crystal	space group	case	theory	remark	result
Tl3NpS3	P21/m	(001) slab	ML-RPBE	-	adsorption energy of atomic hydrogen at the GGA-RPBE level 0.9 eV
Al0.5625Ga0.4375As/AlP0.75Sb0.25 on Ge(110)	-	-	ML-HSE06 + spin-orbit coupling	this method failed a lab check	CBO (second layer − the first layer) -0.4 eV
LiMnNb3AgF21	I-4m2	-	ML-r2SCAN+rVV10	-	predicted Eg 1.0 eV
Mg2SnSiP4	I-4	Nb on Sn's site	ML-DD-RSH-CAM	further charges may be stable	(1+/0) defect level above the top of the valence band 0.9 eV
C54H13N33 glass (2.312 g/cc)	-	-	ML-r2SCAN+rVV10	a learned potential made the glass	E_form -0.1 eV atom⁻¹
Sr7(CN2)3F8	C2/m	-	ML-r2SCANh	-	static εr 8
Ti48Si13Te9Se30 glass (at.%)	-	-	ML-r2SCAN+rVV10	a learned potential made the glass	E_form -0.8 eV atom⁻¹
TiO2–HfO2–Ta2O5 glass (70.7 mol% TiO2, 20.7 mol% HfO2, 8.7 mol% Ta2O5)	-	-	ML-r2SCAN+rVV10	a learned potential made the glass	E_form -3.3 eV atom⁻¹
ScB2(0001) on a Ba2HfS4(001) substrate	-	-	ML-r2SCAN+rVV10 with HSE06 band edges	this method failed a lab check	electron Schottky barrier -0.9 eV
MnPd3	I4/mmm	-	ML-r²SCAN	without LO-TO splitting	ω_max(Γ) 213 cm-1
Zr7MnAl6Ni3Rh4	P-62m	(11-21) slab	ML-r²SCAN	-	r2SCAN-calculated hydrogen adsorption energy ΔE_H -1.0 eV
Cu2MgSiSe4	I-4	vacant Mg site	ML-r2SCAN with HSE06 band edges	further charges may be stable	acceptor ionization energy (0/1-) 0.1 eV
Zn9NiSi10P20	I-4	-	ML-r²SCAN	-	electronic dielectric permittivity εel (r2SCAN meta-GGA) 11
zinc in nickel at 900 K	-	-	ML-r²SCAN	-	ΔG_seg at grain boundaries -0.2 eV
V3Ge on β-Ga2O3(100)	-	-	ML-r2SCAN with HSE06 band edges	this method failed a lab check	electron Schottky barrier 0.3 eV
Pd4Au4Sb	I4/mmm	-	ML-r²SCAN	-	ħω_p 5.4 eV
WMnSi2	Immm	-	ML-r²SCAN	-	predicted Eg 0.0 eV
ordered Se0.5S3.5P	Pca21	-	ML-r²SCAN	-	mh* 3.1 mₑ
TmAgW2O8	R3c	-	ML-r²SCAN	without LO-TO splitting	ω_max(Γ) 954 cm-1
K2AlFeO4	F222	-	ML-r²SCAN	-	compression modulus 65 GPa
RhGe/β-Ga2O3(100)	-	-	ML-r2SCAN with HSE06 band edges	this method failed a lab check	electron Schottky barrier 0.6 eV
Zn0.125Cd0.875Se/In0.125Al0.875As0.5Sb0.5 on GaSb(001)	-	-	ML-HSE06 + spin-orbit coupling	this method failed a lab check	CBO (second layer − the first layer) 1.0 eV
SnSiS4	C2/m	-	ML-r2SCAN+rVV10	-	E_f -0.5 eV atom⁻¹
Sr2BeN2	C2/m	-	ML-r²SCAN	-	static εr 13
W29Ge47S24 glass (at.%)	-	-	ML-r2SCAN+rVV10	a learned potential made the glass	density ρ 8.2 g/cm^3
PrAgTe2	P21/c	-	ML-r²SCAN	-	E_f -1.1 eV atom⁻¹
(In,Eu)Ox-inserted amorphous SiO2/HfO2 (inserted cations: 75% In, 25% Eu)	-	-	ML-r²SCAN	a learned potential made the glass; this method failed a lab check; the HfO2 is largely crystalline	threshold voltage shift ΔVth -0.22 V
NbP(001) on a CaZn2As2(0001) substrate, lattice match 2	-	-	ML-r2SCAN+rVV10	this method failed a lab check	ideal work of separation 2.5 J m-2
Au(110) contact to single-layer GeS	-	-	ML-r2SCAN+rVV10 with HSE06 band edges	this method failed a lab check	electron Schottky barrier 1.0 eV
IrTe2/Ge(001)	-	-	ML-r²SCAN	-	interface energy 0.6 J m-2
interface of Al0.4375In0.5625As with Ge, coherently strained to (110)-oriented Ge	-	-	ML-HSE06 + spin-orbit coupling	this method failed a lab check	VBO (first layer − the second layer) -0.6 eV
Sb4Te3	R-3m	migration of the Sb interstitial, path: the easiest	ML-r2SCAN+rVV10 on a learned potential's paths	-	E_mig 0.5 eV